{"formula": "rhombohedral ZnAl31As31I", "sg": "R3m", "case": "(11-20) surface plane", "xc": "ML-r2SCAN", "surface energy [J/m2]": 0.79}
{"formula": "tetragonal PtS(112)/cubic ZrOS(100) heterostructure", "xc": "ML-r2SCAN+rVV10 with HSE06 band edges", "valence offset (film less substrate) [eV]": 1.23}
{"formula": "tetragonal PdCrTiO6", "sg": "P4_2nm", "xc": "ML-r2SCAN and PBEsol+U", "static dielectric constant": 79}
{"formula": "orthorhombic ZrTi8SnN15", "sg": "Cmcm", "case": "(130) surface plane", "xc": "an ML model of the study of adsorption in HSE06+D4 (starting from r2SCAN's structures)", "adsorption energy of H2O by HSE06+D4 [eV]": -1.11}
{"formula": "face-centered cubic Pd", "case": "dilute Ru impurity", "xc": "ML-r2SCAN", "heat of solution from its element [eV]": 0.49}
{"formula": "rhombohedral Rh3RuS6", "sg": "R3", "case": "(0001) surface plane", "xc": "ML-r2SCAN", "surface energy [J/m2]": 0.95}
{"formula": "monoclinic GeS2", "sg": "P2_1/c", "case": "point defect As_S", "xc": "an ML model of the study of a defect (r2SCAN+rVV10, against HSE06's band edges, with one trapped carrier's self-interaction removed)", "remark": "further charges may be stable", "defect's formation energy in mid-gap, under the growth that favours it [eV]": 1.14}
{"formula": "monoclinic C16H6O8Mg2", "sg": "C2/m", "case": "point defect V_C", "xc": "ML-r2SCAN+rVV10 with HSE06 band edges", "remark": "further charges may be stable", "transition level above valence band (0/-1) [eV]": 3.56}
{"formula": "amorphous In21.9Sn12.1P2.6O63.4", "xc": "ML-r2SCAN+rVV10", "remark": "a learned potential made the glass", "density [g/cm³]": 6.47}
{"formula": "Y3Sc5O12", "sg": "Ia-3d", "xc": "ML-r2SCAN", "hole mass [m_e]": 3.3}
{"formula": "cubic Ta", "sg": "Im-3m", "case": "dilute Hf impurity", "xc": "ML-r2SCAN", "heat of solution from its element [eV]": 0.50}
{"formula": "Sc2Zr2O7", "sg": "C2/m", "xc": "ML-r2SCAN", "estimated band gap [eV]": 4.85}
{"formula": "MoNCl3 in bilayer form", "xc": "ML-r2SCAN+rVV10", "remark": "this method failed a lab check", "work of separation [J/m²]": 0.161}
{"formula": "amorphous Hf20.1Zr5.5Al4.4Si4.1O65.9", "xc": "ML-r2SCAN+rVV10", "remark": "a learned potential made the glass", "Young's modulus [GPa]": 138}
{"formula": "cubic BiRhSe", "sg": "P2_13", "case": "point defect H_i", "xc": "ML-DD-RSH-CAM", "remark": "further charges may be stable", "transition level above valence band (+1/0) [eV]": 0.59}
{"formula": "Si0.375Ge0.625/In0.0625Ga0.9375As on GaAs(001)", "xc": "ML-HSE06+SOC", "remark": "this method failed a lab check", "hole barrier from the first layer into the second [eV]": 0.27}